Learned estimates of DFT results for real and hypothetical materials (not simulated directly).

When the Fm-3m CdO (100)/Pnma Ca2Ge (011) heterojunction is calculated with ML-r2SCAN+rVV10 with HSE06 band edges, the valence offset (film less substrate) is -2.07 eV. When the I-42d SiO2 (110)/Fm-3m CeO2 (111) heterojunction is calculated with ML-r2SCAN+rVV10 with HSE06 band edges, the valence offset (film less substrate) is -1.01 eV. We ran ML-r2SCAN+rVV10 with HSE06 band edges on the Pna2_1 ZnGeN2 (100)/Fm-3m NaCl (110) heterojunction, lattice match 3 and found that its valence offset (film less substrate) is 2.17 eV. When the Fm-3m SnTe (110)/P31c Si3N4 (10-10) heterojunction is calculated with ML-r2SCAN+rVV10 with HSE06 band edges, the valence offset (film less substrate) is 2.45 eV. When P3m1 CuScS2(11-20) on I41/amd HfSiO4(100) is calculated with ML-r2SCAN+rVV10 with HSE06 band edges, the valence offset (film less substrate) is 4.00 eV. We ran ML-r2SCAN+rVV10 with HSE06 band edges on the Pnma GeSe (001)/F-43m InSb (110) heterojunction and found that its valence offset (film less substrate) is -0.21 eV. When the Ia-3d Y3Al5O12 (110)/P-3m1 CaMg2N2 (0001) heterojunction is calculated with ML-r2SCAN+rVV10 with HSE06 band edges, the valence offset (film less substrate) is -3.20 eV. When C2/c Nb2O5(001) on I4mm BaSrTi2O6(110) [perovskite (100)], fit 2 is calculated with ML-r2SCAN+rVV10 with HSE06 band edges, the valence offset (film less substrate) is -0.77 eV. When R-3 ZnGeO3(0001) on Pa-3 FeS2(100) is calculated with ML-r2SCAN+rVV10 with HSE06 band edges, the valence offset (film less substrate) is -0.94 eV. When the Pnma SrHfO3 (010)/P6_3/mmc WS2 (0001) heterojunction is calculated with ML-r2SCAN+rVV10 with HSE06 band edges, the valence offset (film less substrate) is -1.13 eV. We ran ML-r2SCAN+rVV10 with HSE06 band edges on P42/mnm TiO2(101) on R-3m Sb2Te3(0001) and found that its valence offset (film less substrate) is -2.51 eV. When the P-4m2 Si3Ge (112) [diamond structure (110)]/R-3m TlSbTe2 (11-20) heterojunction is calculated with ML-r2SCAN+rVV10 with HSE06 band edges, the valence offset (film less substrate) is -0.19 eV. When the R-3m NaHoS2 (10-14)/Fm-3m GeTe (100) heterojunction is calculated with ML-r2SCAN+rVV10 with HSE06 band edges (remark: 4f levels left out), the valence offset (film less substrate) is -2.18 eV. We ran ML-r2SCAN+rVV10 with HSE06 band edges on Pm-3m RbCaF3(110) on Cm InGa3N4(010) [wurtzite (11-20)] and found that its valence offset (film less substrate) is -4.28 eV. When the Pnma YF3 (111)/I4/m Ga2Te5 (121) heterojunction is calculated with ML-r2SCAN+rVV10 with HSE06 band edges, the valence offset (film less substrate) is -5.36 eV. We ran ML-r2SCAN+rVV10 with HSE06 band edges on Immm Sr2PdO3(001) on P4mm BaTiO3(110) and found that its valence offset (film less substrate) is 1.92 eV. When the R3c LiTaO3 (11-20)/Pnma PbBr2 (101) heterojunction is calculated with ML-r2SCAN+rVV10 with HSE06 band edges, the valence offset (film less substrate) is -1.51 eV. When the Pm-3m SrZrO3 (100)/Fm-3m PbSe (100) heterojunction is calculated with ML-r2SCAN+rVV10 with HSE06 band edges, the valence offset (film less substrate) is -2.39 eV. We ran ML-r2SCAN+rVV10 with HSE06 band edges on F-43m ZnS(110) on I4/mmm Rb2HgO2(001), fit 2 and found that its valence offset (film less substrate) is -2.53 eV. We ran ML-r2SCAN+rVV10 with HSE06 band edges on the Ia-3 Lu2O3 (100)/P4_2/mnm SnO2 (100) heterojunction and found that its valence offset (film less substrate) is 1.33 eV. When the P4_2/mnm ZnF2 (110)/P2_1/m TiS3 (10-1) heterojunction is calculated with ML-r2SCAN+rVV10 with HSE06 band edges, the valence offset (film less substrate) is -4.52 eV. We ran ML-r2SCAN+rVV10 with HSE06 band edges on the R-3 ZnGeO3 (0001)/Fm-3m ZrO2 (111) heterojunction and found that its valence offset (film less substrate) is 0.70 eV. We ran ML-r2SCAN+rVV10 with HSE06 band edges on Fm-3m SrO(100) on Pn-3m SiC2N4(111) and found that its valence offset (film less substrate) is 0.33 eV. When I4/mmm Ba2ZrO4(001) on P-3m1 CaMg2Sb2(0001), fit 2 is calculated with ML-r2SCAN+rVV10 with HSE06 band edges, the valence offset (film less substrate) is -3.43 eV.